Approximate values: calculated results with some random noise added.

The approximate DFT-r2SCAN functional places the association energy for P_N^0 + v_N^1+ → (P_N-v_N)^1+ (energy released on pairing) for the vacancy-P pair (v_N–P_N) in wurtzite GaN at 0.10 eV.
Turning to the O-Nb pair (O_Se–Nb_W) in 2H-WSe2, the approximate DFT-HSE06 association energy for Nb_W^1- + O_Se^0 → (Nb_W-O_Se)^1- (energy released on pairing) amounts to about 0.3 eV.
The association energy for N_O^1- + v_O^1+ → (N_O-v_O)^0 (energy released on pairing) that approximate DFT-HSE06 assigns to the vacancy-N pair (v_O–N_O) in HfO2 (Pca2_1) (remark: a level of N_O–v_O may be missing) is about 0.3 eV.
Within the approximate DFT-HSE06 approximation, the association energy for B_C^1- + O_C^0 → (B_C-O_C)^1- (energy released on pairing) for the O-B pair (O_C–B_C) in 4H-SiC takes the value about 0.61 eV.
The approximate DFT-r2SCAN prediction for the association energy for Li_Ga^2- + v_N^1+ → (Li_Ga-v_N)^1- (energy released on pairing) of the vacancy-Li pair (v_N–Li_Ga) in wurtzite GaN (P6_3mc) is about 1.58 eV.
Property: association energy for Fermi energy at the conduction band edge (energy released on pairing); system: the La-Ca pair (La_Al–Ca_Al) in alpha-Al2O3 (R-3c); approximate DFT-HSE06 value: about 0.3 eV.
The entry for the Zn-N pair (Zn_Ga–N_O) in monoclinic Ga2O3 records the approximate DFT-HSE06 association energy for Fermi energy at mid-gap (energy released on pairing) as 0.4 eV.
For a system consisting of the vacancy-O pair (v_N–O_N) in Si2N2O (Cmc2_1) (remark: v_N can rearrange into a lower defect), the approximate DFT-HSE06 association energy for O_N^1+ + v_N^1- → (O_N-v_N)^0 (energy released on pairing) is 2.1 eV.
